These calculated values have been blurred a little, so none is exact

Mobile interstitial Mn, q = +2 in Y2O3 (bixbyite, unpaired electrons: 5) was studied in approximate HSE06, where its migration barrier (in all three dimensions) equals 0.6 eV.
The Li_Be-V_Be pair, q = -3 in wurtzite BeO was studied in approximate HSE06 (remark: The guest and the vacancy have formal charges of one sign, so they may repel, and be kept together only by the definition), where its migration enthalpy (within the (0 0 1) plane) equals 1.82 eV.
Within approximate r2SCAN, the O interstitial in TiC (rock-salt) is found to have a diffusion barrier (in all three dimensions) of 4.64 eV.
Cu on interstitial sites [+1] in ZrO2 in P21/c (monoclinic) was studied in approximate r2SCAN, where its migration energy (within the (1 0 0) plane) equals 1.71 eV.
Within approximate r2SCAN, interstitial O diffusion in CaF2 in Fm-3m (fluorite-type, charge 0) is found to have an activation energy for migration (in all three dimensions) of 0.47 eV.
Within approximate r2SCAN, Sb on interstitial sites carrying total charge -1 in Y3Al5O12 (garnet) (remark: In r2SCAN a form with the displaced host atom further from the guest, or the host further rearranged, lies up to 0.4 eV below the lowest compact form; The lowest form's or the saddle's largest moves, in the smaller cell and then in HSE06, add up to over 0.8 Å, so HSE06's value is less sure) is found to have a diffusion barrier (in all three dimensions) of 0.99 eV.
Mobile interstitial P in the +5 charge state in TiO2 in P42/mnm (rutile) was studied in approximate HSE06 (remark: In r2SCAN a form with the displaced host atom further from the guest, or the host further rearranged, lies up to 0.5 eV below the lowest compact form), where its energy barrier for diffusion (excluding formation) (along [0 0 1]) equals 0.55 eV.
Interstitial Sn atoms, q = +2 in 4H-SiC was studied in approximate r2SCAN, where its migration barrier (within the (0 0 1) plane) equals 3.57 eV.